Machine-learning estimates, not calculations

We ran ML-r2SCAN+rVV10 on P63/mcm Nb5N6(0001) on P63mc BeO(0001)A (remark: this method failed a lab check: work of separation) and found that its work of separation is 3.66 J/m². When P63/mmc Ti3SiC2(0001)/P4/nmm BaHBr(001) is calculated with ML-r2SCAN+rVV10 (remark: this method failed a lab check: work of separation), the work of separation is 0.86 J/m².